Estimates, from a fitted model

# ML-estimated thermal conductivity [W/(cm K)]; ML-estimated Debye characteristic temperature [K]
BiSe<sub>4</sub>P | 0.0101, 160
CoCS<sub>3</sub> (R-3c) | 0.0392, 350
Ce<sub>6</sub>Ni<sub>6</sub>Bi<sub>11.9</sub>N<sub>5.1</sub> | 0.0198, 180
K0.04Rb0.96AsO2 | 0.0128, 210
YCo4P2 | 0.052, 470
K<sub>2</sub>Sn<sub>5</sub>Hg<sub>3</sub>As<sub>8</sub> | 0.0246, 170
Ca<sub>1.008</sub>Mg<sub>0.984</sub>Fe<sub>0.0025</sub>Sc<sub>0.0025</sub>Mn<sub>0.003</sub>C<sub>2</sub>O<sub>6</sub> | 0.058, 580
PClO | 0.0323, 200
K<sub>0.8</sub>Rb<sub>0.2</sub>I (Fm-3m) | 0.0152, 120
Ce<sub>4</sub>AlNi | 0.0093, 170
NaRb<sub>2</sub>I<sub>3</sub> | 0.0088, 120
AsS<sub>8</sub>Mo<sub>6</sub> | 0.0337, 320
Lu<sub>4</sub>Zn<sub>4</sub>GeSe<sub>4</sub>S<sub>8</sub> | 0.0173, 260
Al<sub>0.49</sub>In<sub>0.51</sub>As | 0.078, 300
NiAs<sub>3</sub> (Im-3) | 0.161, 330
NdSbSe<sub>2</sub>O | 0.0147, 210